ML-r2SCAN with HSE06 band edges gives the PdBi$_2$/CdZnTe$_2$(110) metal-semiconductor junction (remark: this method failed a lab check) a barrier height Φ$_{Bn}$ of 0.72 eV.
ML-r2SCAN+rVV10 predicts that C$_{22}$H$_{32}$Na$_2$O$_{16}$ [P-1] has an electron band mass of 7.8 m_0.
ML-r2SCAN+D3 predicts that a-Ge$_{0.29}$As$_{0.22}$S$_{0.49}$ (remark: a learned potential made the glass) has a formation energy of -0.14 eV per atom.
ML-r2SCAN+U gives potassium nickel fluoride (K$_2$NiF$_5$) [P4/mmm] an electron band mass of 6.4 m_0.
ML-r2SCAN with HSE06 band edges gives substitutional Al on the Mg site in BaAg$_2$MgV$_2$O$_8$ [P-3] (remark: further charges may be stable) a donor level (+/0) above E$_v$ of 3.36 eV.
ML-r2SCAN+rVV10 predicts that the (10-12) surface of Zr2PbC [P63/mmc] has a workfunction of 3.37 eV.
ML-r2SCAN with hybrid band edges predicts that amorphous Ta0.8Ba0.2O2.2 on InGaAs2 (remark: a learned potential made the glass; this method failed a lab check) has a conduction band offset (CBO, Ta$_{0.8}$Ba$_{0.2}$O$_{2.2}$ relative to InGaAs$_2$) of 2.28 eV.
ML-r2SCAN+rVV10 gives Ag2GaSbSe4 [I-4] (temperature: 300) a κ$_L$ (avg., isotopically pure, 300 K, r2SCAN-BTE) of 0.40 W m⁻¹ K⁻¹.
ML-r2SCAN predicts that the ScIr/AlGaSb$_2$(001) metal-semiconductor junction has an areal energy density of the interface of 0.53 J/m².
ML-r2SCAN predicts that a Be$_2$Sb$_2$AsP(100) slab [P4$_1$2$_1$2] (from the bulk band edges) has an ionisation energy of 5.03 eV.
ML-r2SCAN gives the Nb$_3$Ga/6H-SiC(0001) metal-semiconductor junction an areal energy density of the interface of 1.48 J/m².
ML-r2SCAN predicts that Ca2GeO4 [Pnma] has a high-frequency dielectric constant ε$_∞$ (r2SCAN) of 2.99.
ML-r2SCAN predicts that lithium metahafnate [C2/m] has an electron band mass of 0.91 m_0.
ML-RPBE gives the (100) surface of calcium hafnium technetium oxide (Ca$_2$HfTcO$_6$) [Pnma] a RPBE adsorption energy of C of 3.49 eV.
ML-r2SCAN predicts that Ge as a dilute alloying solute in A15 wolfram has a ΔH$_{sol}$ (elemental solute reference) of 0.83 eV.
ML-r2SCAN+rVV10 predicts that AgGaTeS [Cc] (remark: without LO-TO splitting) has a top zone-centre optical mode of 336 cm^-1.
ML-r2SCAN gives amorphous Mg45Si30Al25 oxide (remark: a learned potential made the glass) a formation energy of -2.97 eV per atom.
ML-r2SCAN predicts that sodium copper uranium telluride (NaCuUTe$_3$) [Cmcm] has a high-frequency dielectric constant ε$_∞$ (r2SCAN) of 9.0.
ML-HSE06 with spin–orbit coupling predicts that the interface of Zn$_{0.0625}$Cd$_{0.5625}$Mg$_{0.375}$Te with InSb grown on CdTe(001) (remark: this method failed a lab check) has a conduction band offset (InSb relative to Zn$_{0.0625}$Cd$_{0.5625}$Mg$_{0.375}$Te) of -0.79 eV.
ML-r2SCAN+U gives rhodium iridium uranium oxide (Rh$_3$IrU$_2$O$_{12}$) [Cmm2] a G-modulus of 78 GPa.
ML-r2SCAN predicts that a Ca$_2$Be$_3$SnP$_6$O$_{22}$(001) slab [C2/m] has an ionisation energy of 7.52 eV.
ML-r2SCAN predicts that the Al-In-Cu compound Al$_4$In$_5$Cu$_{15}$ [P3] has a Drude plasma energy ħΩ_p of 4.77 eV.
ML-HSE06 gives a missing O atom in SrSc$_2$ZnGeO$_7$ [P-1] (remark: further charges may be stable) a donor level (+/0) above E$_v$ of 2.84 eV.
ML-r2SCAN gives CaGeWO6 [Pna21] a high-frequency dielectric constant ε$_∞$ (r2SCAN) of 4.42.
ML-r2SCAN+rVV10 gives ferroelectric orthorhombic ZrO$_2$(100) covered by cubic CdTe(110) (remark: this method failed a lab check) a W$_{sep}$ of 0.38 J/m².
ML-r2SCAN+D3 gives a-Ga$_{0.03}$Ge$_{0.77}$Si$_{0.04}$S$_{0.16}$ (remark: a learned potential made the glass) a predicted band gap E$_g$ excluding band-tail states of 1.32 eV.
ML-r2SCAN+rVV10 gives the TiN(110)/1L-α-In$_2$Se$_3$ (tetrahedral In down) junction an unrelaxed separation energy per unit area of 2.77 J/m².
ML-r2SCAN+rVV10 with HSE06 band edges gives P63/mmc Ti3SiC2(0001) on R-3 Te4O9(0001) (remark: this method failed a lab check) a barrier height Φ$_{Bn}$ of 0.48 eV.
ML-r2SCAN predicts that the La-Co-Sn compound LaCoSn$_2$ [P2$_1$/m] has an incompressibility of 73 GPa.
ML-r2SCAN predicts that NaV$_4$Cu$_2$Ag$_3$O$_{14}$ [P222$_1$] has a valence-band hole effective mass of 9.7 m_0.
ML-r2SCAN gives yttrium scandium zirconium oxide (YScZrO$_5$) [P1] a valence-band hole effective mass of 3.5 m_0.
ML-r2SCAN gives TiGePb2O8 [Amm2] a valence-band hole effective mass of 1.70 m_0.